Estimates, from a fitted model

Table. ML-estimated band gap [eV].
Ba2 Ga1 La1 O5: 4.89
Ca1 O3 Pb1: 2.32
K2Cd(SO3)2: 5.28
Rb4Ag9(ErS3)4: 2.32
RbSnPO5: 4.75
Ca1 O18 Sr5 Te4: 3.96
Al0.2Ga0.8AgTe2: 1.46
Pnnm As2Sn0.15Os0.85: 0.67
Hg4CdGa1.84In0.16Te8: 0.77
Br2 H1 Nd1: 4.42
Al3.92Fe0.08Bi2O9: 3.03
Cl2 Nd1 O3 Rb1 Zn2: 4.97
Ca5 Dy6 Ni3 O20 Te1: 3.26
In8S2.8Te12.2: 1.09
La0.6Bi0.4ClO: 3.53
Br2OsO: 0.95